BaCa₅Sb₄ (C2/m, #12) by ML-r2SCAN+rVV10 → hole mass 0.4 m0
(123̄2) MoW₇ surface (R3̄m, #166) by ML-DFT-r2SCAN → work function φ 4.3 eV
F-43m ZnSe(100) on C2/c BiVO4(010) by ML-r2SCAN+rVV10 with HSE06 band edges → band offset VBM(ZnSe) − VBM(BiVO₄) 2.1 eV
(100) EuSi₆ surface (Pm3̄m, #221) by ML-DFT-r2SCAN → work function φ 4.0 eV
Cl₈MgRb₆ (Fm3̄m, #225) by ML-r2SCAN+rVV10 → estimated bandgap energy 5.2 eV
Gd₂O₃(110)/Sb₂S₃(100) interface by ML-r2SCAN+rVV10 with HSE06 band edges (remark: 4f levels left out) → band offset VBM(Gd₂O₃) − VBM(Sb₂S₃) -1.7 eV
amorphous Zn93Li7 oxide by ML-r2SCAN+rVV10 (remark: a learned potential made the glass) → Young's modulus (Y) 85 GPa
melt-quenched amorphous titanium niobium hafnium oxide (Ti₀.₇₂Nb₀.₁₉Hf₀.₀₉O₂.₀₉₅) by ML-r2SCAN+rVV10 (remark: a learned potential made the glass) → formation energy relative to the pure elements -3.2 eV/atom
BaCl₃FH₄Se₄Ti₃ (P1̄, #2) by ML-DFT-r2SCAN → hole mass 4 m0
P₄Rh (P2₁/c, #14) by ML-DFT-HSE06 → estimated bandgap energy 0.0 eV
(100) BiGa₃N₄ surface (P4̄3m, #215), from the bulk band edges by ML-DFT-HSE06 → E_vac − E_VBM 4.9 eV
Al₃Co₄GaMn₂V₆ (Pm, #6) by ML-DFT-r2SCAN → plasma frequency 1.7 eV
melt-quenched amorphous niobium magnesium lithium oxide (Nb₀.₅₆Mg₀.₃₁Li₀.₁₃O₁.₇₇₅) by ML-r2SCAN+rVV10 (remark: a learned potential made the glass) → gravimetric density 4.3 g cm⁻³
C2/m As2Te3(001) on P6322 BaAl2O4(0001) by ML-r2SCAN+rVV10 (remark: this method failed a lab check) → separation work 0.5 J m-2
Ba2S3 (P21/c), S vacancy by ML-DFT-HSE06 (remark: further charges may be stable) → transition level ε(0/-) measured from the VBM 2.4 eV
Np₂O₆Se (C2/c, #15) by ML-DFT-HSE06 → clamped-ion dielectric permittivity ε(∞) 4.7
SrLa2Mg9 (R-3m), (11-23) surface by ML-DFT-r2SCAN → surface energy γ 0.8 J m-2
Sn(100) on rhombohedral trifluoride-structured AlF₃(011̄2) by ML-r2SCAN+rVV10 (remark: this method failed a lab check) → ideal work of separation (W_sep) 0.3 J m-2
SrH₂(100) covered by ZrAl₃(001) by ML-r2SCAN+rVV10 with HSE06 band edges (remark: this method failed a lab check) → electron injection barrier 1.3 eV
In₀.₅Ga₀.₅P₀.₇₅Sb₀.₂₅/AlₓGa₁₋ₓP (x = 0.3125), strained to AlP (001) by ML-HSE06 + spin-orbit coupling (remark: this method failed a lab check) → band offset VBM(In₀.₅Ga₀.₅P₀.₇₅Sb₀.₂₅) − VBM(Al₀.₃₁₂₅Ga₀.₆₈₇₅P) 1.1 eV
Mg2AuP (P4/mmm) by ML-DFT-r2SCAN → shear modulus G 26 GPa
CuO₄Sc₂ (P6₁, #169) by ML-DFT-r2SCAN → r2SCAN-calculated ε_inf 5.1
melt-quenched amorphous Te-Se-Si (26 at.% Se and 20 at.% Si, balance Te) by ML-r2SCAN+rVV10 (remark: a learned potential made the glass) → formation energy relative to the pure elements -0.1 eV/atom
F₆SnZn (Fm3̄m, #225) by ML-r2SCAN+U → average electron effective mass 0.5 m0
K2Te2O7 (Imma) by ML-DFT-r2SCAN → total (electronic + ionic) dielectric constant 12
largely disordered AuTi on amorphous HfO2 by ML-DFT-r2SCAN (remark: a learned potential made the glass; this method failed a lab check) → WF_eff 3.8 eV
crystalline AlTc on amorphous ZrO2 by ML-DFT-r2SCAN (remark: a learned potential made the glass) → rigid work of separation 2.6 J m-2
IrN₄Zr (Pbam, #55) by ML-DFT-r2SCAN → plasma frequency 3.1 eV
AgLaOS(001) covered by ErAs(100), coincidence cell 4 by ML-r2SCAN+rVV10 with HSE06 band edges (remark: this method failed a lab check; 4f levels left out) → electron injection barrier 1.6 eV
MgTiZn₄ (P4/mmm, #123) by ML-DFT-r2SCAN → formation energy from the elements -0.1 eV/atom
Sc6Sb2P (P-62m) by ML-DFT-r2SCAN → shear modulus G 52 GPa
SrCaSi(100)/ScN(100) interface by ML-r2SCAN+rVV10 with HSE06 band edges → band offset VBM(SrCaSi) − VBM(ScN) 0.9 eV